Machine-learning estimates, not calculations

La2TiO5(001) [Pnma] deposited on aluminum arsenide (110) [F-43m]; ML-r2SCAN+rVV10; work of separation W_sep 1.85 J/m²
PrMg(100) [Pm-3m] deposited on CuMnAs(001) [P4/nmm]; ML-r2SCAN+rVV10; work of separation W_sep 2.74 J/m²
P-31m Ta2N(10-10) on Pm-3m FeNi3(110); ML-r2SCAN+rVV10; work of separation W_sep 4.21 J/m²
V6Si5(110) [Ibam] deposited on Hf2Te(001) [C2/m]; ML-r2SCAN+rVV10; work of separation W_sep 1.72 J/m²
LaCuO3(10-14) [R-3c] deposited on gallium nitride (110) [F-43m]; ML-r2SCAN+rVV10 (remark: this method failed a lab check: work of separation); work of separation W_sep 2.31 J/m²
LaMg3(110) [Fm-3m] deposited on Ti2InN(0001) [P6_3/mmc]; ML-r2SCAN+rVV10; work of separation W_sep 2.75 J/m²
F-43m ZnS(110) on Pnma LaGaO3(110); ML-r2SCAN+rVV10; work of separation W_sep 0.78 J/m²
molybdenum dioxide (001) [P4_2/mnm] deposited on beryllium selenide (100) [F-43m]; ML-r2SCAN+rVV10 (remark: this method failed a lab check: work of separation); work of separation W_sep 2.44 J/m²